# A fitted model's guesses for real and hypothetical materials

At the ML-DFT (r2SCAN) level, orthorhombic Hf13Si3 (#38) shows a formation enthalpy with spin-orbit coupling of -0.32 eV atom⁻¹.
According to ML-r²SCAN+rVV10, SrLa4Ag4Sn3S4 (Cmmm) has a formation enthalpy with spin-orbit coupling of -1.34 eV atom⁻¹.